Machine-learning estimates, not calculations

{"compound": "wurtzite aluminum nitride", "system": "complex formed by an I substitutional on N and a missing Al atom", "method": "surrogate DFT-HSE06", "pairing energy (isolated defects minus complex) for I_{N}•• + v_{Al}′′′ → (I_{N}–v_{Al})′ [eV]": 4.93}
{"compound": "calcium fluoride (CaF₂)", "space_group": "No. 225", "system": "complex formed by an O substitutional on F and a Sr substitutional on Ca", "method": "surrogate DFT-HSE06", "remark": "shallow levels aren't counted", "(1-/0) CTL below the CBM [eV]": 5.37}
{"compound": "rutile GeO2", "space_group": "P42/mnm", "system": "B on Ge's site next to interstitial Na", "method": "surrogate DFT-HSE06", "remark": "shallow levels aren't counted", "(0/1+) CTL above the VBM [eV]": 0.3}
{"compound": "cubic Y2O3", "space_group": "Ia-3", "system": "As on Y's site next to W on Y's site", "method": "surrogate DFT-HSE06", "remark": "shallow levels aren't counted", "(1-/1+) CTL above the VBM [eV]": 3.82}